Estimated by a model fitted to DFT

{"formula": "ferroelectric orthorhombic HfO2", "case": "In_Hf-Se_O pair", "xc": "ML-HSE06", "remark": "shallow levels aren't counted", "ε(-1/-2) referenced to the valence band edge [eV]": 5.89}
{"formula": "α-Al2O3", "case": "first-neighbour pair formed by a single Al vacancy and an empty Al lattice site", "xc": "ML-predicted HSE06", "remark": "shallow levels aren't counted", "-4/-5 thermodynamic level (from VBM) [eV]": 2.81}
{"formula": "4H-SiC", "case": "nearest-neighbor pair of a N interstitial and a Be_C substitution", "xc": "surrogate HSE06", "binding energy (positive if they attract) (Fermi level at the valence band's top) [eV]": 3.83}